We used a machine-learned model to estimate what the named method would give for every value below; these are not calculations or measurements. Some random noise has been added.

The short answer is that the ML-estimated r²SCAN+rVV10 relaxed work of adhesion for the Be(0001)-on-B-terminated aluminium diboride-type TaB2(0001) interface carrying H at an areal density of 6.9 nm^-2 (remark: this method has passed no lab check, and failed one on pairs that react) is 0.8 J/m².
Next is Sb(O)-Na(i) in rutile TiO2, where ML-estimated HSE06 hybrid DFT puts the association energy (neutral defects, > 0 is attractive) at 1.2 eV.
For a pair made of phosphorus at the molybdenum position and a vanadium interstitial defect in molybdenite (molybdenum(IV) sulfide) (P6$_3$/mmc, hexagonal), the binding energy (positive if they attract) (between neutral defects) at the ML-estimated HSE06 hybrid DFT level of theory is 3.07 eV.
Density functional theory with ML-estimated r²SCAN+rVV10 puts the film-substrate work of separation (including relaxation, with the impurity remaining on the surface where it is more stable) for a film of Pd(111) on spinel-type MgAl2O4(001) with 9.2e14 Ti atoms per square centimetre at the interface (remark: this method failed a lab check: a work of adhesion's change between two substrates) at 1.6 J/m².
Next is an extra F atom between lattice sites sitting between the Ni film and the Si(100) surface (remark: an idealized interface), where ML-estimated r2SCAN meta-GGA puts the segregation energy (best interface site versus semiconductor bulk, negative values favour pile-up) at about -1.7 eV.
